Learned estimates of DFT results for possibly hypothetical materials

According to ML-DFT-HSE06, CsRbNaMnI$_6$ (P3m1) has an estimated E$_g$ of 0.00 eV.
At the ML-DFT-HSE06 level, CsSbBr4 (P2/c) shows an estimated E$_g$ of 3.26 eV.
According to ML-DFT-HSE06, Br₅ClRb₂W (Fmm2) has an estimated E$_g$ of 1.20 eV.
At the ML-HSEsol level, BeAl3As3S (Pmn21) shows an estimated E$_g$ of 2.35 eV.
At the ML-DFT-HSE06 level, HoTaO4 (P2/c) (remark: 4f levels left out) shows an estimated E$_g$ of 5.77 eV.
At the ML-DFT-HSE06 level, CdSbAsO$_6$ (P-31c) shows an estimated E$_g$ of 3.69 eV.
According to ML-DFT-HSE06, Sc5ZrZn6 (Cmmm) has an estimated E$_g$ of 0.00 eV.
According to ML-DFT-HSE06, Ba$_3$MnZn$_2$Si$_3$S$_{12}$ (Cmcm) has an estimated E$_g$ of 3.55 eV.
According to ML-DFT-HSE06, Cd$_4$Sb$_6$O$_{13}$ (Amm2) has an estimated E$_g$ of 3.06 eV.
At the ML-DFT-HSE06 level, TiTaPdCu (P4mm) shows an estimated E$_g$ of 0.00 eV.
At the ML-DFT-HSE06 level, BiSnF$_7$ (P2$_1$/c) shows an estimated E$_g$ of 5.68 eV.
According to an ML model of an optimally tuned hybrid with spin-orbit coupling, Nb$_6$Sn$_8$Te$_{12}$O$_{53}$ (P2$_1$/c) has an estimated E$_g$ of 3.55 eV.
At the ML-PBE0 level, Ca$_3$Al$_8$CuO$_{16}$ (Cm) shows an estimated E$_g$ of 4.53 eV.
According to ML-DFT-HSE06, Na$_6$Be$_9$Sn$_3$P$_{10}$ (Pmmm) has an estimated E$_g$ of 0.94 eV.
At the ML-GW (G0W0@r2SCAN) level, MnRhF$_8$ (P4$_2$/m) shows an estimated E$_g$ of 2.50 eV.
According to ML-DFT-HSE06, Na$_{10}$TaW$_2$SbS$_{16}$ (Pm) has an estimated E$_g$ of 2.47 eV.
According to ML-DFT-HSE06, TiMn$_2$Al$_3$Re$_3$O$_{21}$ (P-3) has an estimated E$_g$ of 3.67 eV.
According to ML-DFT-HSE06, C$_8$H$_8$K$_2$N$_4$O$_5$S (P-1) has an estimated E$_g$ of 4.40 eV.
According to ML-DFT-HSE06, Ti$_3$CrO$_8$ (Cc) has an estimated E$_g$ of 2.09 eV.
According to ML-DFT-HSE06, SrBiScVSe$_2$ (Cc) has an estimated E$_g$ of 0.66 eV.
At the ML-DFT-HSE06 level, SrB$_7$Au$_7$Se$_7$S$_8$ (I2$_1$2$_1$2$_1$) shows an estimated E$_g$ of 2.17 eV.
At the ML-DFT-HSE06 level, ScFeO$_6$ (C2/m) shows an estimated E$_g$ of 2.12 eV.
According to ML-GW (G0W0@HSE06), TlIn(BS$_3$)$_2$ (R32) has an estimated E$_g$ of 2.01 eV.
According to ML-G0W0 with spin-orbit coupling, MgFe(TeO4)2 (R-3) has an estimated E$_g$ of 1.43 eV.
At the ML-QSGW level, TlCrSe2 (P63/mmc) shows an estimated E$_g$ of 0.84 eV.
At the ML-G0W0 with spin-orbit coupling level, KRbTiSeS$_2$ (Fdd2) shows an estimated E$_g$ of 3.04 eV.
According to ML-HSE06+D3, Tl2Te (P31m) has an estimated E$_g$ of 0.60 eV.
At the ML-DFT-HSE06 level, Sn3Se4 (C2/m) shows an estimated E$_g$ of 0.00 eV.
At the ML-DFT-HSE06 level, Ba$_3$Ra$_3$Sr$_2$Sn$_2$O$_{12}$ (P-1) shows an estimated E$_g$ of 4.50 eV.
At the ML-DFT-HSE06 level, NdMnNiBiO$_6$ (P-1) (remark: 4f levels left out) shows an estimated E$_g$ of 2.35 eV.
According to ML-DFT-HSE06, Sr$_{11}$Cu$_{12}$MgIn$_{12}$Se$_{36}$ (Imm2) has an estimated E$_g$ of 1.30 eV.
According to ML-DFT-HSE06, AgBiS2 (R-3m) has an estimated E$_g$ of 1.08 eV.